The (010) face of Ta2H (ditantalum hydride) (C222) was studied in ML-r²SCAN+rVV10, where its WF equals 4.39 eV.
Within ML-r2SCAN, the (11-20) ZnRh2MgY4 surface (R-3m) is found to have a WF of 3.38 eV.